At the ML-r2SCAN+rVV10 level, bilayer CaMoSeO6 (remark: this method failed a lab check) shows an interfacial work of separation of 0.427 J/m2. According to ML-r2SCAN+rVV10, a two-layer CuTeBr slab (remark: this method failed a lab check) has an interfacial work of separation of 0.318 J/m2. At the ML-r2SCAN+rVV10 level, a two-layer VIrTe₄ slab (remark: this method failed a lab check) shows an interfacial work of separation of 0.413 J/m2. At the ML-r2SCAN+rVV10 level, a two-layer Ag₂WSe₄ slab (remark: this method failed a lab check) shows an interfacial work of separation of 0.275 J/m2. At the ML-r2SCAN+rVV10 level, bilayer GeS (remark: this method failed a lab check) shows an interfacial work of separation of 0.461 J/m2. At the ML-r2SCAN+rVV10 level, bilayer NbCrSe5 (remark: this method failed a lab check) shows an interfacial work of separation of 0.411 J/m2. At the ML-r2SCAN+rVV10 level, a two-layer CrZnP₂S₆ slab (remark: this method failed a lab check) shows an interfacial work of separation of 0.250 J/m2. At the ML-r2SCAN+rVV10 level, a two-layer GaGeSe slab (remark: this method failed a lab check) shows an interfacial work of separation of 0.251 J/m2. According to ML-r2SCAN+rVV10, a two-layer TiOBr slab (remark: this method failed a lab check) has an interfacial work of separation of 0.232 J/m2. According to ML-r2SCAN+rVV10, bilayer HfNI (remark: this method failed a lab check) has an interfacial work of separation of 0.277 J/m2. At the ML-r2SCAN+rVV10 level, a two-layer Zn₃Si₂O₅(OH)₄ slab (remark: this method failed a lab check) shows an interfacial work of separation of 0.349 J/m2. At the ML-r2SCAN+rVV10 level, a two-layer ScTiS₄ slab (remark: this method failed a lab check) shows an interfacial work of separation of 0.347 J/m2. According to ML-r2SCAN+rVV10, bilayer NiSeO3 (remark: this method failed a lab check) has an interfacial work of separation of 0.344 J/m2. At the ML-r2SCAN+rVV10 level, a two-layer MoCoSeO₆ slab (remark: this method failed a lab check) shows an interfacial work of separation of 0.492 J/m2. At the ML-r2SCAN+rVV10 level, bilayer CaPS3 (remark: this method failed a lab check) shows an interfacial work of separation of 0.203 J/m2. According to ML-r2SCAN+rVV10, bilayer PbAs2Se4 (remark: this method failed a lab check) has an interfacial work of separation of 0.323 J/m2. At the ML-r2SCAN+rVV10 level, a two-layer TiIrTe₄ slab (remark: this method failed a lab check) shows an interfacial work of separation of 0.417 J/m2. According to ML-r2SCAN+rVV10, a two-layer CoBiCl₄ slab (remark: this method failed a lab check) has an interfacial work of separation of 0.201 J/m2. At the ML-r2SCAN+rVV10 level, a two-layer LaSe₂S slab (remark: this method failed a lab check) shows an interfacial work of separation of 0.364 J/m2. According to ML-r2SCAN+rVV10, a two-layer MgCu₃Cl₂(OH)₆ slab (remark: this method failed a lab check) has an interfacial work of separation of 0.740 J/m2. At the ML-r2SCAN+rVV10 level, a two-layer TaFe₂Te₃ slab (remark: this method failed a lab check) shows an interfacial work of separation of 0.340 J/m2. At the ML-r2SCAN+rVV10 level, a two-layer TaTe₂ slab (remark: this method failed a lab check) shows an interfacial work of separation of 0.413 J/m2. At the ML-r2SCAN+rVV10 level, a two-layer Mo₂GeCl₁₀ slab (remark: this method failed a lab check) shows an interfacial work of separation of 0.204 J/m2. According to ML-r2SCAN+rVV10, a two-layer TlGeTe slab (remark: this method failed a lab check) has an interfacial work of separation of 0.318 J/m2.